{"formula": "Hf6Ta3V2SiC2", "sg": "P3m1", "xc": "ML-r2SCAN", "bulk modulus B_0 [GPa]": 159}